Surrogate-model predictions

Compound, Method, Remark, Interface separation energy [J m⁻²]
tetragonal Ti4O5 (100)/hexagonal Ni3N (0001), ML-predicted r2SCAN+rVV10, -, 3.7
R-3m Ti8C5(01-12) on Pm-3m KMgF3(100), ML-predicted r2SCAN+rVV10, this method failed a lab check: work of separation, 0.7